Within an ML model of a dielectric-dependent hybrid with spin–orbit coupling, the β-Al0.25In0.25Ga1.5O3–β-AlGaO3 heterointerface, strained to β-Al0.5Ga1.5O3 (−201) (remark: this method failed a lab check) is found to have an Ec(second layer) - Ec(first layer) of 0.78 eV. the NaTaO3–KNbO3 heterointerface, strained to KTa0.5Nb0.5O3 (001) was studied in an ML model of a dielectric-dependent hybrid with spin–orbit coupling (remark: this method failed a lab check), where its Ec(second layer) - Ec(first layer) equals -0.99 eV. Within an ML model of a dielectric-dependent hybrid with spin–orbit coupling, the β-Al0.25In0.5Ga1.25O3–β-AlGaO3 heterointerface, strained to β-Al0.75In0.5Ga0.75O3 (−201) (remark: this method failed a lab check) is found to have an Ec(second layer) - Ec(first layer) of 0.69 eV. Within an ML model of a dielectric-dependent hybrid with spin–orbit coupling, BiScO3/NaNb0.5Sb0.5O3 on K0.5Ag0.5Nb0.75Sb0.25O3(001) (remark: this method failed a lab check) is found to have an Ec(second layer) - Ec(first layer) of -0.31 eV. Within an ML model of a dielectric-dependent hybrid with spin–orbit coupling, the Sr0.5Pb0.5SnO3–KTa0.5Sb0.5O3 heterointerface, strained to KTa0.25Nb0.75O3 (001) (remark: this method failed a lab check) is found to have an Ec(second layer) - Ec(first layer) of 0.67 eV. the PbHf0.25Ti0.75O3–LaGa0.25Sc0.75O3 heterointerface, strained to Ba0.5Ca0.5Sn0.75Ti0.25O3 (001) was studied in an ML model of a dielectric-dependent hybrid with spin–orbit coupling (remark: this method failed a lab check), where its Ec(second layer) - Ec(first layer) equals 2.97 eV. β-Al0.25In0.25Ga1.5O3/β-Al1.5Ga0.5O3 on β-Ga2O3(001) was studied in an ML model of a dielectric-dependent hybrid with spin–orbit coupling (remark: this method failed a lab check), where its Ec(second layer) - Ec(first layer) equals 1.25 eV. Within an ML model of a dielectric-dependent hybrid with spin–orbit coupling, β-Al1.25In0.25Ga0.5O3/β-Al1.25Ga0.75O3 on β-Al0.75Ga1.25O3(010) (remark: this method failed a lab check) is found to have an Ec(second layer) - Ec(first layer) of 0.63 eV. SrTiO3/Ba0.5Sr0.5Hf0.25Ti0.75O3 on SrTiO3(001) was studied in an ML model of a dielectric-dependent hybrid with spin–orbit coupling (remark: this method failed a lab check), where its Ec(second layer) - Ec(first layer) equals -0.11 eV. Within an ML model of a dielectric-dependent hybrid with spin–orbit coupling, β-In0.5Ga1.5O3/β-Al0.25In0.25Ga1.5O3 on β-Al0.25Ga1.75O3(001) (remark: this method failed a lab check) is found to have an Ec(second layer) - Ec(first layer) of 0.37 eV. Within an ML model of a dielectric-dependent hybrid with spin–orbit coupling, the β-Al0.75Ga1.25O3–β-Al1.25In0.5Ga0.25O3 heterointerface, strained to β-AlGaO3 (−201) (remark: this method failed a lab check) is found to have an Ec(second layer) - Ec(first layer) of -0.08 eV. the β-Y0.75In1.25O3–β-Al1.25Ga0.75O3 heterointerface, strained to β-Ga2O3 (001) was studied in an ML model of a dielectric-dependent hybrid with spin–orbit coupling (remark: this method failed a lab check), where its Ec(second layer) - Ec(first layer) equals 1.09 eV. Within an ML model of a dielectric-dependent hybrid with spin–orbit coupling, the β-Al1.5Ga0.5O3–β-Al0.75Ga1.25O3 heterointerface, strained to β-Al0.5Ga1.5O3 (010) (remark: this method failed a lab check) is found to have an Ec(second layer) - Ec(first layer) of -0.72 eV. Within an ML model of a dielectric-dependent hybrid with spin–orbit coupling, K0.5Ag0.5TaO3/SrHfO3 on Sr0.5Pb0.5SnO3(001) (remark: this method failed a lab check) is found to have an Ec(second layer) - Ec(first layer) of 2.28 eV. Within an ML model of a dielectric-dependent hybrid with spin–orbit coupling, the CaTiO3–La0.5Y0.5ScO3 heterointerface, strained to NaNbO3 (001) (remark: this method failed a lab check) is found to have an Ec(second layer) - Ec(first layer) of 2.58 eV. the β-AlGaO3–β-AlIn0.5Ga0.5O3 heterointerface, strained to β-Ga2O3 (001) was studied in an ML model of a dielectric-dependent hybrid with spin–orbit coupling (remark: this method failed a lab check), where its Ec(second layer) - Ec(first layer) equals -0.75 eV.